Estimates for ideal, clean interfaces

With estimated r2SCAN+rVV10, we obtain for a film of tetragonal Ti2N (110) on half-Heusler HoAuSn (110) (remark: this method failed a lab check: work of separation) a work of interfacial separation of 3.07 J m⁻².
Calculations on C2/m Nb6C5(021) on P63/mmc Re(10-10) with estimated r2SCAN+rVV10 yield a work of interfacial separation of 5.07 J m⁻².
With estimated r2SCAN+rVV10, we obtain for the Hf (0001)/BaO-ended BaTiO3 (001) interface (remark: this method failed a lab check: a work of adhesion's change between two substrates) a work of separation (WoS) of 1.41 J m⁻².
With estimated r2SCAN+rVV10, we obtain for a film of fcc Ni (110) on orthorhombic Mo2C (101) a work of interfacial separation of 4.74 J m⁻².
Calculations on a film of hexagonal MoC (10-11) on trigonal PtSe2 (0001) with estimated r2SCAN+rVV10 yield a work of interfacial separation of 1.45 J m⁻².
With estimated r2SCAN+rVV10, we obtain for a film of hexagonal AuSn (0001) on hexagonal WC (11-20) a work of interfacial separation of 2.81 J m⁻².
With estimated r2SCAN+rVV10, we obtain for a film of cubic ZrRh3 (110) on chalcopyrite CaGeN2 (110) (remark: this method failed a lab check: work of separation) a work of interfacial separation of 2.84 J m⁻².
With estimated r2SCAN+rVV10, we obtain for a film of cubic Lu2O3 (110) on antifluorite Na2Te (110) a work of interfacial separation of 0.87 J m⁻².
With estimated r2SCAN+rVV10, we obtain for a film of bcc K (110) on orthorhombic Ca2Si (011) (remark: this method failed a lab check: work of separation) a work of interfacial separation of 0.47 J m⁻².
Calculations on a film of bcc Li (100) on tetragonal Y2BiO2 (103) with estimated r2SCAN+rVV10 yield a work of interfacial separation of 1.16 J m⁻².
With estimated r2SCAN+rVV10, we obtain for a film of FeB-type ZrGe (010) on tetragonal AgGaSe2 (101) (remark: this method failed a lab check: work of separation) a work of interfacial separation of 1.48 J m⁻².
With estimated r2SCAN+rVV10, we obtain for a film of cubic BaNbO3 (100) on cubic LiCl (100) (remark: this method failed a lab check: work of separation) a work of interfacial separation of 0.83 J m⁻².
Calculations on a film of orthorhombic IrGe (001) on rhombohedral HgIn (11-20) with estimated r2SCAN+rVV10 yield a work of interfacial separation of 1.89 J m⁻².
Calculations on a film of fcc Cu (111) on rhombohedral NiBr2 (0001) with estimated r2SCAN+rVV10 (remark: this method failed a lab check: work of separation) yield a work of interfacial separation of 0.36 J m⁻².
With estimated r2SCAN+rVV10, we obtain for P6/mmm YGa2(11-20) on Pm-3m BaZrO3(100) (remark: this method failed a lab check: work of separation) a work of interfacial separation of 1.44 J m⁻².
With estimated r2SCAN+rVV10, we obtain for Fm-3m PbS(100) on F-43m AlSb(110) a work of interfacial separation of 0.78 J m⁻².
With estimated r2SCAN+rVV10, we obtain for a film of tetragonal AgYTe2 (100) on monoclinic TiS3 (10-1) a work of interfacial separation of 0.23 J m⁻².
With estimated r2SCAN+rVV10, we obtain for P42/mnm TaO2(101) on P4mm BaTiO3(110) (remark: this method failed a lab check: work of separation) a work of interfacial separation of 1.65 J m⁻².
Calculations on Fd-3m ZnGa2O4(100) on I-42m Cu2CdGeSe4(001) with estimated r2SCAN+rVV10 yield a work of interfacial separation of 0.96 J m⁻².
Calculations on a film of MoSi2-type TaNi2 (110) on cubic Cu3Au (111) with estimated r2SCAN+rVV10 yield a work of interfacial separation of 3.98 J m⁻².
Calculations on P-3m1 Sb2Te(0001) on Pm-3n Nb3Sn(100) with estimated r2SCAN+rVV10 yield a work of interfacial separation of 2.2 J m⁻².
With estimated r2SCAN+rVV10, we obtain for a film of cubic YP (100) on tetragonal Y2BiO2 (001) a work of interfacial separation of 1.77 J m⁻².
Calculations on a film of monoclinic Pt6Si5 (001) on hexagonal Nb3S4 (10-10) with estimated r2SCAN+rVV10 yield a work of interfacial separation of 1.86 J m⁻².
With estimated r2SCAN+rVV10, we obtain for C2/m Nb6C5(021) on P63/mmc Zr(10-10) a work of interfacial separation of 4.46 J m⁻².
Calculations on a film of orthorhombic FeAl3Si2 (001) on bcc Mo (100) with estimated r2SCAN+rVV10 yield a work of interfacial separation of 4.73 J m⁻².
With estimated r2SCAN+rVV10, we obtain for Fm-3m ThGe(100) on Pm-3m Ca3PN(100) (remark: this method failed a lab check: work of separation) a work of interfacial separation of 1.41 J m⁻².
With estimated r2SCAN+rVV10, we obtain for a film of rhombohedral ZnTiO3 (0001) on monoclinic Ga4GeO8 (20-1) a work of interfacial separation of 0.53 J m⁻².
With estimated r2SCAN+rVV10, we obtain for a film of pyrite-type PdAs2 (100) on rock-salt TbTe (100) a work of interfacial separation of 1.46 J m⁻².
With estimated r2SCAN+rVV10, we obtain for a film of AuCu3-type TmIn3 (110) on orthorhombic CaBr2 (110) (remark: this method failed a lab check: work of separation) a work of interfacial separation of 0.58 J m⁻².
With estimated r2SCAN+rVV10, we obtain for P-3m1 TiSe2(0001) on F-43m InP(100) (remark: this method failed a lab check: work of separation) a work of interfacial separation of 0.41 J m⁻².
With estimated r2SCAN+rVV10, we obtain for P63/mmc Ti2AlC(0001) on Pm-3m LaAlO3(110) (remark: this method failed a lab check: work of separation) a work of interfacial separation of 2.62 J m⁻².
With estimated r2SCAN+rVV10, we obtain for a film of tetragonal VNi3 (112) on rhombohedral CrCl3 (0001) (remark: this method failed a lab check: work of separation) a work of interfacial separation of 0.41 J m⁻².